Learned estimates of DFT results for real and hypothetical materials.

We ran ML-r2SCAN on ScMnMo6C3S7 in C2/m and found that its bulk over shear modulus is 1.7.
When PdCu5Fe6 in Immm, no. 71 is calculated with ML-r2SCAN, the interband ε2 (1.5 eV) is 19.
We ran ML-r2SCAN on PdMgCo2 in I4/mmm, no. 139 and found that its reflectance (550 nm) is 61 %.
We ran ML-r2SCAN on NiRb3H5 in Cmcm, no. 63 and found that its widest phonon gap is 656 cm-1.
We ran ML-r2SCAN on Ga2Rh3La2 in Cmcm, no. 63 and found that its lowest plasma frequency is 2.3 eV.
We ran ML-r2SCAN on Ba3Pd4In4 in I-43m and found that its resistivity times mean free path is 27 ×10⁻¹⁶ Ω m².
We ran ML-r2SCAN on Ni4Nb in Immm, no. 71 and found that its spin polarisation at Fermi level is -26 %.
When Au2BaF8 in I422, no. 97 is calculated with ML-HSE06, the refractive index is 1.51.